# Values estimated by a neural network for possibly hypothetical materials (not calculations)

We ran ML-r2SCANh on Gd(OH)2Cl (P2_1/m, no. 11) (remark: without LO-TO splitting) and found that its highest phonon wavenumber at q = 0 (without LO–TO splitting) is 3775 1/cm.
We ran ML-DFT-r2SCAN on AlF3 (P4/mbm) (remark: without LO-TO splitting) and found that its highest phonon wavenumber at q = 0 (without LO–TO splitting) is 729 1/cm.
When Tl2KFeF6 (Fm-3m, no. 225) is calculated with ML-r2SCAN+U (remark: without LO-TO splitting), the highest phonon wavenumber at q = 0 (without LO–TO splitting) is 533 1/cm.
We ran ML-r2SCAN+U on Ba3(AsO4)2 (P-1, no. 2) (remark: without LO-TO splitting) and found that its highest phonon wavenumber at q = 0 (without LO–TO splitting) is 846 1/cm.
When TaO2Cl (Cmcm, no. 63) is calculated with ML-r2SCAN+rVV10 (remark: without LO-TO splitting), the highest phonon wavenumber at q = 0 (without LO–TO splitting) is 894 1/cm.
When MgFeCu2 (P1, no. 1) is calculated with ML-DFT-r2SCAN (remark: without LO-TO splitting), the highest phonon wavenumber at q = 0 (without LO–TO splitting) is 300 1/cm.
We ran ML-r2SCAN+rVV10 on CuZn2SbSe4 (P2/c) (remark: without LO-TO splitting) and found that its highest phonon wavenumber at q = 0 (without LO–TO splitting) is 229 1/cm.
We ran ML-DFT-r2SCAN on Y3S4 (P6_3/m, no. 176) (remark: without LO-TO splitting) and found that its highest phonon wavenumber at q = 0 (without LO–TO splitting) is 317 1/cm.
We ran ML-DFT-r2SCAN on SrU2O7 (I4_1/amd, no. 141) (remark: without LO-TO splitting) and found that its highest phonon wavenumber at q = 0 (without LO–TO splitting) is 786 1/cm.
When BaEuAs2O7 (P1, no. 1) is calculated with ML-DFT-r2SCAN (remark: without LO-TO splitting), the highest phonon wavenumber at q = 0 (without LO–TO splitting) is 868 1/cm.
We ran ML-DFT-r2SCAN on Cs3Na2Ni2H10 (Pmmn) (remark: without LO-TO splitting) and found that its highest phonon wavenumber at q = 0 (without LO–TO splitting) is 1926 1/cm.
When Cs2SnBr2Cl4 (I4/mmm, no. 139) is calculated with ML-HSEsol (remark: without LO-TO splitting), the highest phonon wavenumber at q = 0 (without LO–TO splitting) is 311 1/cm.
When LiSmO2 (P2_1/c, no. 14) is calculated with ML-DFT-r2SCAN (remark: without LO-TO splitting), the highest phonon wavenumber at q = 0 (without LO–TO splitting) is 620 1/cm.
When LuCl2 (P63/mmc) is calculated with ML-r2SCANh (remark: without LO-TO splitting), the highest phonon wavenumber at q = 0 (without LO–TO splitting) is 277 1/cm.
We ran ML-HSEsol on Li2BeSiTe4 (I-4) (remark: without LO-TO splitting) and found that its highest phonon wavenumber at q = 0 (without LO–TO splitting) is 469 1/cm.
We ran ML-r2SCAN+U on Sr3CaMn4O12 (P-1, no. 2) (remark: without LO-TO splitting) and found that its highest phonon wavenumber at q = 0 (without LO–TO splitting) is 759 1/cm.
We ran ML-r2SCAN+rVV10 on C18H15FO (Pc, no. 7) (remark: without LO-TO splitting) and found that its highest phonon wavenumber at q = 0 (without LO–TO splitting) is 3149 1/cm.
When NiAu2 (Cmce, no. 64) is calculated with ML-DFT-r2SCAN (remark: without LO-TO splitting), the highest phonon wavenumber at q = 0 (without LO–TO splitting) is 211 1/cm.
When MnIn2SnO6 (R-3) is calculated with ML-r2SCAN+U (remark: without LO-TO splitting), the highest phonon wavenumber at q = 0 (without LO–TO splitting) is 623 1/cm.
We ran ML-DFT-r2SCAN on CaTaO3F (P-1, no. 2) (remark: without LO-TO splitting) and found that its highest phonon wavenumber at q = 0 (without LO–TO splitting) is 888 1/cm.
We ran ML-DFT-r2SCAN on KThPt4 (F-43m) (remark: without LO-TO splitting) and found that its highest phonon wavenumber at q = 0 (without LO–TO splitting) is 188 1/cm.
When Sr2VO4Br (Pbcm, no. 57) is calculated with ML-DFT-r2SCAN (remark: without LO-TO splitting), the highest phonon wavenumber at q = 0 (without LO–TO splitting) is 907 1/cm.
When Na2La2TiO7 (I212121) is calculated with ML-r2SCAN+U (remark: without LO-TO splitting), the highest phonon wavenumber at q = 0 (without LO–TO splitting) is 863 1/cm.
We ran ML-DFT-r2SCAN on Nb2S3I4 (C2, no. 5) (remark: without LO-TO splitting) and found that its highest phonon wavenumber at q = 0 (without LO–TO splitting) is 475 1/cm.